Estimates, from a fitted model

Each compound, then its ML-estimated band-gap energy [eV]
Cs2TiAg1.85Cu0.15S4 is 2.4
Nd2HfS3.75Te1.25 is 1.1
Ce2 O19 P6 is 3.9